Machine-learning estimates for real and hypothetical materials (not simulated directly):

formula  space group  functional  energy of formation [eV/atom]
orthorhombic Sr<sub>3</sub>Zn<sub>4</sub>Sn<sub>4</sub>  Immm  ML-r2SCAN+rVV10  -0.5